Estimates for ideal, clean interfaces

MoSi2-type TaNi2(112) covered by cubic HfRu(110) was studied in surrogate r2SCAN+rVV10, where its ideal work of separation equals 4.4 J m⁻².

Within surrogate r2SCAN+rVV10, hexagonal MoC(11-20) covered by tetragonal VNi3(112) is found to have an ideal work of separation of 4.9 J m⁻².

cubic Ge(100) covered by hexagonal Tc(10-10) was studied in surrogate r2SCAN+rVV10 (remark: this method failed a lab check: work of separation), where its ideal work of separation equals 3 J m⁻².

Within surrogate r2SCAN+rVV10, Fm-3m Co2MnSi(111) on Pm-3n Mo3Ga(111) is found to have an ideal work of separation of 5.4 J m⁻².

cubic Tl2PtCl6(111) covered by trigonal ZrTe2(0001) was studied in surrogate r2SCAN+rVV10 (remark: this method failed a lab check: work of separation), where its ideal work of separation equals 0.3 J m⁻².

Within surrogate r2SCAN+rVV10, hexagonal Zn(0001) covered by C15 YRh2(110) is found to have an ideal work of separation of 3 J m⁻².

P-6m2 WN(0001) on Pm-3m HoHg(110) was studied in surrogate r2SCAN+rVV10, where its ideal work of separation equals 4.1 J m⁻².

Within surrogate r2SCAN+rVV10, cubic ThN(111) covered by hexagonal Mo2GaC(0001) is found to have an ideal work of separation of 3.7 J m⁻².

cubic Ir(100) covered by rhombohedral B13C2(01-15) was studied in surrogate r2SCAN+rVV10, where its ideal work of separation equals 4.9 J m⁻².

Within surrogate r2SCAN+rVV10, orthorhombic BaBr2(100) covered by sillenite Bi12SiO20(100) is found to have an ideal work of separation of 0.6 J m⁻².

Co(0001) on top of LaAlO3(10−10) (rhombohedral perovskite type) was studied in surrogate r2SCAN+rVV10 (remark: this method failed a lab check: a work of adhesion's change between two substrates), where its ideal work of separation equals 1.2 J m⁻².

hexagonal WS2(0001) covered by tetragonal W5Si3(101) was studied in surrogate r2SCAN+rVV10 (remark: this method failed a lab check: work of separation), where its ideal work of separation equals 0.9 J m⁻².